Provenance: each value below was estimated by a machine-learned model emulating the named method, and none was calculated or measured. Some random noise has been added.

Density functional theory with estimated r²SCAN puts the interfacial work of separation (both surfaces relaxed, impurity retained by the one that binds it more strongly) for the interface between Na (110) and baddeleyite-structured ZrO$_{2}$ (111) containing 12.1 atoms/nm² of N (remark: not checked against measurements) at about 0.71 J m⁻².
For the relaxed work of separation (cost per unit area of detaching the film, with the impurity on the more favourable face) of WO$_{3}$ (001) coated with Os (0001), with 8.3e14 C atoms per square centimetre at the boundary (remark: not checked against measurements), estimated r²SCAN yields 0.5 J m⁻².
The entry for the Co (0001)/Si$_{2}$N$_{2}$O (110) interface after the addition of 9.2e14 F atoms per square centimetre (remark: not checked against measurements) records the estimated r²SCAN work of separation after relaxation as 1.0 J m⁻².
If you need the relaxed separation energy per unit area for a layer of Ta (110) on a substrate of YTaO$_{4}$ (010) with an amount of F equivalent to 0.93 ML sandwiched between them (remark: not checked against measurements), estimated r²SCAN gives 0.14 J m⁻².
Evaluating the interfacial work of separation (both surfaces relaxed, impurity retained by the one that binds it more strongly) for Rh (111) bonded to LaAlO$_{3}$ (10$\bar{1}$4) with Cl at a dose of 8.2e14 cm^-2 in between (remark: this method failed a lab check: a work of adhesion's change between two substrates) with estimated r2SCAN+rVV10 gives 0.6 J m⁻².
The predicted film-substrate work of separation (including relaxation, with the impurity remaining on the surface where it is more stable) for an interface holding 1.1e15 C atoms per square centimetre between Pt (111) and β-gallia-structured Ga$_{2}$O$_{3}$ (100) (remark: not checked against measurements), using estimated r²SCAN, is about 0.1 J m⁻².
At the estimated r2SCAN+rVV10 level, the relaxed interfacial work of separation for the Pt$_{3}$Sn (111)/Y$_{2}$Si$_{2}$O$_{7}$ (110) stack with 5.0 S atoms per square nanometre between the layers (remark: this method failed a lab check: a work of adhesion's change between two substrates) is about 0.4 J m⁻².
The separation energy per unit area (after relaxation, impurity kept on the side that minimizes the energy) obtained with estimated r2SCAN+rVV10 for TiAl (101) bonded to Al-terminated Ti$_{2}$AlN (0001) with 1.2e15 atoms/cm² of Zr in between (remark: this method has passed no lab check, and failed one on pairs that react) is 3.39 J m⁻².
The entry for the interface between Zn (0001) and NbB (111) containing B at an areal density of 6.1 nm^-2 (remark: not checked against measurements) records the estimated r²SCAN relaxed separation energy per unit area as about 2.1 J m⁻².
For TiSi (110) covered first with Si at 6.7 atoms per nm² and then with Zr (0001) (remark: not checked against measurements), the work of separation after relaxation at the estimated r²SCAN level of theory is 2.7 J m⁻².
Note that the estimated r²SCAN relaxed interfacial work of separation for an interface holding F impurities at 1.2e15 cm⁻² between Pt$_{3}$Sn (111) and O-terminated PdCoO$_{2}$ (0001) (remark: not checked against measurements) is 0.1 J m⁻².
For Rh (001) deposited over Cl at an areal density of 6.5 nm^-2 on La$_{2}$O$_{3}$ (0001) (remark: this method failed a lab check: a work of adhesion's change between two substrates), the estimated r2SCAN+rVV10 relaxed separation energy per unit area is 0.71 J m⁻².
